formula; space group; system; method; E_vac − E_VBM [eV]
InPo₂O₅F; P3m1, #156; (11-20) slab; ML-r2SCAN meta-GGA; 6.11